Approximate values: calculated results with some random noise added.

Evaluating the ideal work of separation for the hexagonal BN(0001)/tetragonal BaS₃(100) interface with approximate r2SCAN+rVV10 gives 0.0 J/m^2.
This section concerns 1L-WSSe (Se side down) on a ZrSiTe electrode, whose work per unit area to rigidly separate the interface in approximate r2SCAN+rVV10 is about 0.1 J/m^2.
Property: Φ_Bp; system: the orthorhombic PtGe(001)/tetragonal Pr₂O₂Te(101) interface (remark: this method failed a lab check: a barrier's change between two metals on one substrate; 4f levels left out); approximate r2SCAN+rVV10 with HSE06 band edges value: 0.57 eV.
The approximate r²SCAN number for the charge-state transition level (1−/2−) referenced to the VBM of In on Ga's site next to a vacancy of Ga in zinc-blende GaAs (F-43m) (remark: In_Ga–v_Ga can rearrange into a lower defect) is about 0.71 eV.
We consider Feᵢ diffusion in corundum alumina (R-3c, 3+ charge state, unpaired electrons: 1) (remark: 1 of the search's elastic bands or relaxations gave no result, which could hide a lower path; If the spin changes on the way, to 3 unpaired electrons, the barrier in r2SCAN in the smaller cell could be as low as 3.35 eV; If the spin changes on the way, to 5 unpaired electrons, the barrier in r2SCAN could be as low as 2.87 eV; In HSE06 the form with 5 unpaired electrons is 0.38 eV lower, and its own barrier is 2.80 eV), for which the approximate HSE06 energy barrier for migration along [0 0 1] is about 3.36 eV.
The approximate r2SCAN (VASP, relaxed, k points: 3) ΔE_seg (bulk reference) for S for Si in the film (site 8, with 5 Ti and 4 Si as neighbours) at a contact of amorphous Ti0.50Si0.50 on Si, wide sample 10 is about -1.57 eV.
For Ag migration by the interstitial mechanism in Al2O3 (R-3c, corundum, charge +1), we find the approximate r²SCAN energy barrier for migration within the (0 0 1) plane to be about 2.0 eV.
